These calculated values have been blurred a little, so none is exact.

The table lists the approximate HSE06 (2+/1+) double donor level below the conduction band for a nearest-neighbor Hf_Al–S_N pair in 2H-AlN as 1.95 eV.
We consider a nearest-neighbor C_B–Mg_B pair in h-BN (P6_3/mmc, hexagonal), for which the approximate HSE06 pairing energy for neutral defects (positive = bound) is about 3.36 eV.
For a nearest-neighbor N_O–Si_Hf pair in ferroelectric orthorhombic HfO2 (remark: some electrons of N_O–Si_Hf(-2) may be the host's own), the (1−/2−) double acceptor level below the conduction band at the approximate HSE06 level of theory is 1.27 eV.
Q: What is the approximate r2SCAN metastable (1−/2−) double acceptor level above the valence band for a nearest-neighbor Al_Si–C_O pair in low quartz (SiO2) (remark: Al_Si–C_O(-1) is lower with its parts further apart)? A: 5.39 eV.
Density functional theory with approximate r2SCAN puts the shift in band alignment of AlAs with respect to GaAs for substitutional Bi on the As site at the AlAs/GaAs(001) interface (1.56×10¹⁴ per cm²) at 0.00 eV.
In approximate r2SCAN, the migration barrier for 3D percolation associated with Ir-vacancy-assisted migration of Ir-site Ag in fcc Ir (Fm-3m, cubic) is 2.74 eV.
For the Σ11(113) Cu GB in a 2-fold simulation cell with solute O inserted into interstitial void 1, the segregation energy normalized by the number of defects expected from approximate r2SCAN (Ansatz, relaxing) is -0.61 eV.
Our approximate HSE06 estimate of the (1+/0) donor level above the valence band for a nearest-neighbor Mn_Ga–Si_Ga pair in alpha-GaN is 0.77 eV.
Result for Na2O(110) (Fm-3m) deposited on La2Zr2O7(110) (Fd-3m), approximate r2SCAN+rVV10 with HSE06 band edges level, hole barrier from the film into the substrate: about 1.22 eV.
